Estimates for ideal, clean interfaces

1. NbIr (100) [P4/mmm] covered by NbRh3 (100) [Pm-3m]: ML-predicted r2SCAN+rVV10 work of separation 4.96 J/m^2
2. Na2PtO2 (001) [Immm] covered by La2Hf2O7 (110) [Fd-3m]: ML-predicted r2SCAN+rVV10 work of separation 0.75 J/m^2
3. Cr(110) on C-ended Ti3AlC(001) (antiperovskite structure): ML-predicted r2SCAN+rVV10 (remark: this method has passed no lab check, and failed one on pairs that react) work of separation 3.64 J/m^2
4. Cu2ZnGeTe4 (001) [I-4] covered by NiAl (110) [Pm-3m]: ML-predicted r2SCAN+rVV10 (remark: this method failed a lab check: work of separation) work of separation 1.51 J/m^2
5. Ti3O (10-11) [P-31c] covered by Cu (100) [Fm-3m]: ML-predicted r2SCAN+rVV10 work of separation 3.52 J/m^2
6. CdSnAs2 (100) [I-42d] covered by Ir (100) [Fm-3m]: ML-predicted r2SCAN+rVV10 (remark: this method failed a lab check: work of separation) work of separation 3.23 J/m^2
7. Ti2N (210) [P42/mnm] covered by TaN (10-11) [P-6m2]: ML-predicted r2SCAN+rVV10 work of separation 4.05 J/m^2
8. RbTbSe2 (11-20) [R-3m] covered by ScTe (10-10) [P63/mmc]: ML-predicted r2SCAN+rVV10 (remark: this method failed a lab check: work of separation) work of separation 0.5 J/m^2
9. Fd-3m ZrW2(110) on P63/mmc Ta4AlC3(0001): ML-predicted r2SCAN+rVV10 work of separation 4.67 J/m^2
10. NaH (100) [Fm-3m] covered by Nb2O5 (100) [C2/c]: ML-predicted r2SCAN+rVV10 work of separation 0.63 J/m^2
11. P4/mmm NbRu(101) on Fm-3m AgBr(100): ML-predicted r2SCAN+rVV10 (remark: this method failed a lab check: work of separation) work of separation 1.75 J/m^2
12. Cu(001) on Nb2C(01−11) (anti-CdI2 structure): ML-predicted r2SCAN+rVV10 (remark: this method has passed no lab check, and failed one on pairs that react) work of separation 3.28 J/m^2
13. AgBr (100) [Fm-3m] covered by K2HgO2 (001) [I4/mmm]: ML-predicted r2SCAN+rVV10 work of separation 0.31 J/m^2
14. TbAs (100) [Fm-3m] covered by BaMoO3 (110) [Pm-3m]: ML-predicted r2SCAN+rVV10 work of separation 1.18 J/m^2
15. Fe3Al2Si4 (010) [Cmcm] covered by Bi2Ru2O7 (110) [Fd-3m]: ML-predicted r2SCAN+rVV10 work of separation 3.93 J/m^2
16. CoGe (110) [C2/m] covered by YSi (001) [Cmcm]: ML-predicted r2SCAN+rVV10 work of separation 2.66 J/m^2
17. Pmmn TaNi3(100) on Pmmn Cu3Al(100): ML-predicted r2SCAN+rVV10 work of separation 4.47 J/m^2
18. Zr (0001) [P63/mmc] covered by YNi2 (111) [Fd-3m]: ML-predicted r2SCAN+rVV10 work of separation 3.33 J/m^2
19. I4/mcm Cr5B3(112) on C2/c BiVO4(11-1): ML-predicted r2SCAN+rVV10 (remark: this method failed a lab check: work of separation) work of separation 2.19 J/m^2
20. P6/mmm TaB2(10-11) on Pm-3m MgPd(100): ML-predicted r2SCAN+rVV10 work of separation 2.97 J/m^2
21. BeS (110) [F-43m] covered by Bi (01-12) [R-3m]: ML-predicted r2SCAN+rVV10 (remark: this method failed a lab check: work of separation) work of separation 0.25 J/m^2
22. Pnma PdSi(011) on P6/mmm YGa2(10-11): ML-predicted r2SCAN+rVV10 work of separation 2.11 J/m^2
23. BaS3 (001) [P-421m] covered by TiSe (10-10) [P63/mmc]: ML-predicted r2SCAN+rVV10 (remark: this method failed a lab check: work of separation) work of separation 1.66 J/m^2
24. Ge2Sb2Te5 (0001) [P-3m1] covered by Sb (01-15) [R-3m]: ML-predicted r2SCAN+rVV10 (remark: this method failed a lab check: work of separation) work of separation 0.24 J/m^2